Estimates, from a fitted model

For each compound: ML-estimated fundamental band gap [eV]; ML-estimated static permittivity
SnTe0.9Se0.1 | 0.22, 150
As2Se0.7Te2.3 | 0.73, 220
Ba2Zn0.2B1.5Bi0.5S5.2 | 2.4, 14
Tl2AuI5O15 | 2.8, 13
Sr2AsScSe5 | 1.6, 22
HgF0.94Br0.06 | 2.6, 17
GeSb (C2/m, No. 12) | 0.71, 17
Au1.8Tl0.2Se2O7 | 2.4, 8